According to ML-RPBE, the (103) face of CaNi6In6 (Immm) has a RPBE ΔE_ads(*N) of 0.03 eV. At the ML model of the study of adsorption in HSE06 (starting from r²SCAN's structures) level, the (011) face of ScRhMg (Pmma) shows an energy of adsorption of NH3 from the Heyd–Scuseria–Ernzerhof (HSE06) functional of -0.93 eV.